Estimated by a model fitted to DFT

[ML-DFT-HSE06] zinc-blende SiGe [F-43m], Al on Si's site next to interstitial O, an ordered alloy: binding energy Eb for EF = Ev + Eg/2 (positive if bound) = 0.17 eV
[surrogate DFT-HSE06] zinc-blende ZnS, Ag(Zn)-Hf(Zn): binding energy Eb for p-type limit, EF = Ev (positive if bound) = 0.27 eV
[ML-DFT-HSE06] monoclinic ZrO2 [P21/c], Hf on Zr's site next to interstitial vanadium (V, which isn't a vacancy): binding energy Eb for EF = Ev + Eg/2 (positive if bound) = 0.02 eV
[surrogate DFT-r2SCAN] scandium oxide (Sc2O3) [No. 206], vacancy-assisted diffusion of substitutional Fe on Sc sites, bixbyite, charge state -4: migration barrier = 2.13 eV
[ML-DFT-HSE06] wurtzite GaN [No. 186], Zr(Ga)-F(i): binding energy Eb for Zr(Ga) (q = +1) + F(i) (q = +1) ⇌ (Zr(Ga)-F(i)) (q = +2) (positive if bound) = 0.04 eV
[estimated DFT-HSE06] anatase TiO2, Li(Ti)-S(O) (remark: shallow levels aren't counted): (+1/-1) defect level above the top of the valence band = 2.53 eV
[ML-estimated DFT-HSE06] bixbyite Y2O3, Ge(Y)-Ta(Y): binding energy Eb for Ge(Y) (q = -3) + Ta(Y) (q = 0) ⇌ (Ge(Y)-Ta(Y)) (q = -3) (positive if bound) = 0.98 eV
[estimated DFT-HSE06] zinc-blende BN, Si(N)-Be(i) (remark: shallow levels aren't counted): (+2/+1) defect level above the top of the valence band = 0.4 eV
[estimated DFT-r2SCAN] copper oxide (Cu2O) [No. 224], Mo interstitial migration, cuprite, charge state 0: migration barrier = 0.74 eV
[ML-estimated DFT-HSE06] indium gallium zinc oxide (InGaZnO4) [No. 10], La(In)-Te(O), chemically ordered alloy (remark: shallow levels aren't counted): (+2/0) defect level below the bottom of the conduction band = 1.68 eV
[ML-predicted DFT-HSE06] ferroelectric orthorhombic HfO2, I(O)-Na(i): binding energy Eb for Fermi level at the host's own trapped hole's level (positive if bound) = -0.49 eV
[surrogate DFT-HSE06] alpha-Al2O3, As(Al)-H(i): binding energy Eb for As(Al) (q = -2) + H(i) (q = -1) ⇌ (As(Al)-H(i)) (q = -3) (positive if bound) = 0.28 eV
[surrogate DFT-HSE06] 4H-SiC, B(Si)-Bi(Si) (remark: shallow levels aren't counted): (0/-2) defect level above the top of the valence band = 2.8 eV
[ML-estimated DFT-HSE06] diamond cubic Si, C(i)-Cl(i): binding energy Eb for C(i) (q = -1) + Cl(i) (q = 0) ⇌ (C(i)-Cl(i)) (q = -1) (positive if bound) = 2.23 eV
[ML-estimated DFT-HSE06] C [Fd-3m], interstitial N next to interstitial N (remark: shallow levels aren't counted): (+1/0) defect level above the top of the valence band = 1.05 eV
[surrogate DFT-HSE06] zinc-blende InP [F-43m], Li on In's site next to Sn on In's site: binding energy Eb for Li(In) (q = -1) + Sn(In) (q = +1) ⇌ (Li(In)-Sn(In)) (q = 0) (positive if bound) = 0.37 eV